Estimates, from a fitted model

Table. ML-estimated volume per atom [Å³].
Cs2NaSbF6 = 19.25
Ba$_2$AgAl$_3$ = 27.4
NdNbSe$_4$ = 24.5
Sr$_2$CdReO$_6$ = 13.45
Gd$_2$GeTeO$_4$ = 15.98
Rb4La2Mn2P8S27 = 25.1
Ho2Pt2Si = 19.46
PHg$_3$IO$_4$ = 18.50
Na8Yb2V4CO19 = 13.37
Mg$_3$Sn$_2$P$_4$ = 22.6
Mg0.96Sr0.04Cr2O4 = 10.40
P2H2C4Br4O = 20.8
TlAsH$_{10}$C$_4$Se$_2$F$_6$ [No. 14] = 12.55
Na2.3Li0.7HS2O8 = 12.00
NiCu$_3$H$_6$Cl$_2$O$_6$ = 10.57
Yb2CuCr2S2O14 = 12.27